Machine-learning estimates, not calculations

* 3C-SiC (F-43m), Ge on Si's site next to Sb on Si's site: ML-estimated HSE06 binding energy when E_F lies at mid-gap -0.08 eV